Properties predicted by machine learning for materials that may not exist (not simulated directly):

- tetragonal Ir4CrP4 (I4/m), (110) surface plane: ML-RPBE adsorption energy of CO by RPBE -1.27 eV
- Al0.4375Ga0.5625As/Al0.9375Ga0.0625As0.625P0.375 on In0.25Al0.75P(110): ML-HSE06 + SOC (remark: this method failed a lab check) hole barrier from the first layer into the second 0.55 eV
- amorphous 51.2Al2O3–37.4ZrO2–11.4B2O3 (mol%): ML-r²SCAN (remark: a learned potential made the glass) static dielectric constant 11.0
- rhombohedral LiTaF6 (R-3): ML-r²SCAN electronic permittivity 2.12
- Co2FeSi(110) [Fm-3m] deposited on AlSb(111)B [F-43m]: ML-r²SCAN+rVV10 (remark: this method failed a lab check) work of separation 2.15 J/m²
- triclinic C2H9CoNO7P2 (P-1): ML-HSE06 predicted band gap 5.04 eV
- monoclinic NiSbAsF8 (C2/c): ML-r²SCAN+U hole mass 6.4 m_e
- monoclinic As2Te3 (C2): ML-r²SCAN and r²SCAN+rVV10 electronic permittivity 19.0
- orthorhombic SrCaGaN (Cmcm): ML-r²SCAN plasma frequency 2.45 eV
- monolayer Sb2Te3 on Ti(11-20): ML-r²SCAN+rVV10 unrelaxed work of separation 5.21 J/m²
- amorphous 93.6MgO–6.4Ta2O5 (mol%): ML-r²SCAN+rVV10 (remark: a learned potential made the glass) density 4.11 g/cm³
- amorphous Mo78Ca22 oxide: ML-r²SCAN (remark: a learned potential made the glass) static dielectric constant 11.8
- Lu2AuAg (Fm-3m), (110) surface: ML-BEEF-vdW, on RPBE's structures adsorption energy of CO by BEEF-vdW -1.23 eV
- rhombohedral Zr9SbN7 (R-3m), (01-18) surface plane: ML-r²SCAN+rVV10 surface energy 1.82 J/m²
- Pbcn V2C(010) on Pm-3m Ti3InN(110): ML-r²SCAN+rVV10 (remark: this method failed a lab check) work of separation 5.05 J/m²
- amorphous SiO2/HfO2 with an oxide layer of 50% Na and 50% W: ML-r²SCAN (remark: a learned potential made the glass; this method failed a lab check; the HfO2 is largely crystalline) threshold shift -1.008 V
- amorphous Hf55Al34Zr11 oxide: ML-r²SCAN with HSE06's shift (remark: a learned potential made the glass; this method failed a lab check) predicted Tauc gap 5.51 eV
- Ca3Ti2O7 (Fmm2): ML-r²SCAN electronic permittivity by r2SCAN 4.74
- Cu2ZnGeS4(001) [I-42m] deposited on LuN(100) [Fm-3m]: ML-r²SCAN+rVV10 (remark: this method failed a lab check) work of separation 1.07 J/m²
- tetragonal MoMn2PtN (P4/mmm): ML-r²SCAN resistivity at 300 K 36.8 μΩ cm
- amorphous 66Ta2O5–34Ga2O3 (mol%): ML-r²SCAN+rVV10 (remark: a learned potential made the glass) Young's modulus 88 GPa
- orthorhombic FePt5 (Cmmm), (101) surface plane: ML-r²SCAN work function 5.12 eV
- monoclinic Tl8Ag3BiAu4I18Br6 (Pm): ML-HSE06 electronic permittivity 5.64
- cubic MgHfRh2 (Fm-3m): ML-r²SCAN shear modulus 80 GPa
- amorphous 49.3La2O3–28.4HfO2–14.9MgO–7.5ZrO2 (mol%): ML-r²SCAN+rVV10 (remark: a learned potential made the glass) Young's modulus 93 GPa
- amorphous Ta37Nb35Bi28 oxide: ML-r²SCAN+rVV10 (remark: a learned potential made the glass) density 6.73 g/cm³
- amorphous Si89Y11 oxynitride with 9% N: ML-r²SCAN (remark: a learned potential made the glass) formation energy -2.79 eV/atom
- monoclinic La2(HAsO3)3·H2O (C2/c): ML-r²SCAN hole mass 9.4 m_e
- orthorhombic MnFe5CoB2Rh3W2 (Pmc21), (103) surface plane: ML-RPBE adsorption energy of N by RPBE -1.23 eV
- Hf3Si2 on CdS(10-10): ML-r²SCAN interface energy -0.13 J/m²
- amorphous La72Hf28 oxynitride with 6% N: ML-r²SCAN+rVV10 (remark: a learned potential made the glass) Young's modulus 90 GPa
- FePdTeO6 (P42nm), (201) surface: ML-r²SCAN surface energy 1.04 J/m²